Formula & Space group & Case & Functional & Solution energy E$_{sol}$ (elemental solute reference) [eV] \\
\hline
elemental antimony (Sb) & R-3m & single titanium impurity atom & ML-r²SCAN+rVV10 & 0.70 \\
columbium (Nb) & - & single strontium impurity atom & ML-r2SCAN meta-GGA & 3.37 \\
iridium (Ir) & Fm-3m & single phosphorus impurity atom & ML-r2SCAN meta-GGA & 1.24 \\
molybdenum (Mo) & - & single scandium impurity atom & ML-r2SCAN meta-GGA & -0.13 \\